Estimated by a model fitted to DFT

formula, theory, remark, result
Bi(0001) on a Cs(111) substrate, ML-estimated r²SCAN+rVV10, -, interface separation energy 0.48 J m-2
R-3m SmSI(0001) on R-3m Al4C3(0001), ML-estimated r²SCAN+rVV10, -, interface separation energy 0.26 J m-2
YSi(001) on a NiAl(110) substrate, ML-estimated r²SCAN+rVV10, -, interface separation energy 2.27 J m-2
Pb(111) on a NiSi(111) substrate, ML-estimated r²SCAN+rVV10, -, interface separation energy 2.11 J m-2
WC(10-10) on a Cu₃TaSe₄(100) substrate, ML-estimated r²SCAN+rVV10, this method failed a lab check: work of separation, interface separation energy 1.06 J m-2
TiSb₂(101) on a CuGaSe₂(110) substrate, ML-estimated r²SCAN+rVV10, this method failed a lab check: work of separation, interface separation energy 1.02 J m-2
ZrMo₂(110) on a NaCl(100) substrate, ML-estimated r²SCAN+rVV10, this method failed a lab check: work of separation, interface separation energy 0.8 J m-2
Hf(10-11) on a RbLaS₂(10-11) substrate, ML-estimated r²SCAN+rVV10, this method failed a lab check: work of separation, interface separation energy 1.25 J m-2
Zr(0001) on NiSi(210) (MnP structure), ML-estimated r²SCAN+rVV10, "this method has passed no lab check, and failed one on pairs that react", work of interfacial separation per unit area 3.83 J m-2
Cu₂WS₄(001) on a K₂SiF₆(110) substrate, ML-estimated r²SCAN+rVV10, -, interface separation energy 0.17 J m-2
InP(110) on a NaI(100) substrate, ML-estimated r²SCAN+rVV10, -, interface separation energy 0.22 J m-2
Sb₂Te(0001) on a Sc₂C(0001) substrate, ML-estimated r²SCAN+rVV10, -, interface separation energy 1.95 J m-2
Zr(10-11) on a RbH(110) substrate, ML-estimated r²SCAN+rVV10, this method failed a lab check: work of separation, interface separation energy 1.19 J m-2
Sm(0001) on a La₄Ti₃O₁₂(0001) substrate, ML-estimated r²SCAN+rVV10, this method failed a lab check: work of separation, interface separation energy 1.76 J m-2
TbMg(110) on a CuGaS₂(101) substrate, ML-estimated r²SCAN+rVV10, this method failed a lab check: work of separation, interface separation energy 2.16 J m-2
hexagonal Co(0001) on a Ta₂B(101) substrate, ML-estimated r²SCAN+rVV10, -, interface separation energy 4.28 J m-2